At the ML-DFT-r2SCAN level, BaCaRuO$_4$ [I4mm] shows a predicted energy band gap of 0.0 eV.
At the ML-DFT-r2SCAN level, FeAlRh$_2$ [Pmm2] shows a plasma energy of 4.5 eV.
At the ML-r2SCAN with HSE06 band edges level, iridium on the arsenic site in ZnSiAs$_2$ [I$\bar{4}$2d] (growth conditions giving the lowest defect formation energy) (remark: further charges may be stable) shows a formation energy with the Fermi level at midgap of 2.5 eV.
At the ML-r2SCAN+rVV10 with HSE06 band edges level, Cmcm FeAl6(001) on R-3m KSmS2(10-14) (remark: this method failed a lab check; 4f levels left out) shows a Schottky barrier to the conduction band of 0.6 eV.
At the ML-r2SCAN+rVV10 level, the Hf (10$\bar{1}$0)–single-layer HfSe$_2$ interface shows an unrelaxed W$_{sep}$ of 2.0 J/m^2.
At the ML model of a dielectric-dependent hybrid with spin–orbit coupling level, La0.5Bi0.5AlO3/PbSn0.25Ti0.75O3 on BiSc0.75In0.25O3(001) (remark: this method failed a lab check) shows a VBO (La$_{0.5}$Bi$_{0.5}$AlO$_3$ relative to PbSn$_{0.25}$Ti$_{0.75}$O$_3$) of -0.7 eV.
At the ML-DFT-r2SCAN level, amorphous NiCoTaNb (atomic ratio Ni:Co:Ta:Nb = 32:27:21:20) (remark: a learned potential made the glass; the modulus is about 15% above a fully relaxed glass's) shows a modulus of elasticity of 145 GPa.
According to ML-r2SCAN with HSE06 band edges, the chlorine vacancy in lithium aluminum chloride (Li₃AlCl₆) [Pna2₁, No. 33] (remark: further charges may be stable) has a transition level ε(+1/0) measured from the VBM of 4.8 eV.
According to ML-r2SCAN+rVV10, Fm-3m CoSi2(111) on Pnma SrV2O6(100) (remark: this method failed a lab check) has a work of interfacial separation of 0.8 J/m^2.
At the ML-r2SCAN+rVV10 with HSE06 band edges level, the Au (110)–single-layer PdSe$_2$ interface (remark: this method failed a lab check) shows a Schottky barrier to the conduction band of 0.8 eV.
At the ML-DFT-r2SCAN level, amorphous Y$_{21.4}$Ti$_{15.5}$O$_{63.1}$ (remark: a learned potential made the glass) shows a zero-frequency dielectric constant of 22.
According to ML-DFT-r2SCAN, amorphous As89Al11 oxide (remark: a learned potential made the glass) has a formation energy of -1.9 eV per atom.